These calculated values have been blurred a little, so none is exact

4H-CSi, Al substituting for Si neighboring B substituting for Si / approximate HSE / binding energy of the complex (positive = bound) for Al_Si^{0} + B_Si^{0} → (Al_Si-B_Si)^{0}: 0.07 eV